Formula  Symmetry  Theory  Static dielectric constant
TiSn<sub>2</sub>O<sub>4</sub>  #135  ML-r2SCAN  64.4
ZrSn<sub>3</sub>O<sub>8</sub>  #71  ML-r2SCAN  14.3
Sr3Al2O6  P21  ML-r2SCAN  10.9
Ba2Se3S  P1  ML-r²SCAN and r²SCAN+rVV10  10.6
K2RaSi3O8  Pnma  ML-r2SCAN  7.9
Au<sub>2</sub>GeF<sub>8</sub>  #2  ML-r²SCAN and r²SCAN+rVV10  5.71
Ba<sub>3</sub>Al<sub>2</sub>IrO<sub>9</sub>  #164  ML-r²SCAN, with HSE06's ε∞  23.5
ordered Mg<sub>0.5</sub>Zn<sub>0.5</sub>In<sub>2</sub>SiN<sub>4</sub>  #62  ML-r²SCANh  10.7